C7H6N6S6 [P-1]; ML-r²SCAN+rVV10 shifted to the HSE06 gap; refractive index at 589 nm: 2.21
MgAg₆In₆ [No. 191]; ML-r²SCAN; interband ε2 (1.5 eV): 35.2
NaTi2N3 [Cmmm]; ML-r²SCAN shifted to the HSE06 gap; birefringence at long wavelengths: 0.50
amorphous germanium-silicon-tellurium-sulfur (1 at.% Ge, 11 at.% Si, 37 at.% Te and 51 at.% S); ML-r²SCAN+rVV10 (remark: a learned potential made the glass); mean coordination: 2.4